1. SrBiLiSe3 (space group Cmcm), As on Se's site: ML-r²SCAN+rVV10 with HSE06 band edges (remark: further charges may be stable) acceptor ionization energy (0/1-) 0.41 eV
2. Hg1 Mg3 Te4 (space group P4̄3m), Hg-on-Te antisite defect: ML-DFT-HSE06 (remark: further charges may be stable) acceptor ionization energy (0/1-) 1.95 eV
3. K2ZrSi3O9 (space group P63/m), Al on Si's site: ML-r²SCAN with HSE06 band edges (remark: further charges may be stable) acceptor ionization energy (0/1-) 1.80 eV
4. Ag1 Ba1 P1 (space group P6₃/mmc), Ag-site vacancy: ML-r²SCAN with HSE06 band edges (remark: further charges may be stable) acceptor ionization energy (0/1-) 0.00 eV
5. Ba1 Ge1 Mg1 (space group Pnma), interstitial H atom: ML-r²SCAN with HSE06 band edges (remark: further charges may be stable) acceptor ionization energy (0/1-) 0.10 eV
6. O6 Rb1 Te2 (space group C2/m), Te-site vacancy: ML-DD-RSH-CAM (remark: further charges may be stable) acceptor ionization energy (0/1-) 2.30 eV
7. Be3 In2 Pb1 S8 Zn1 (space group Pnma), In-on-Pb antisite defect: ML-DFT-HSE06 (remark: further charges may be stable) acceptor ionization energy (0/1-) 1.46 eV
8. Rb5 S4 Tl1 (space group Pmmn), Br-for-S substitution: ML-r²SCAN+rVV10 with HSE06 band edges (remark: further charges may be stable) acceptor ionization energy (0/1-) 1.99 eV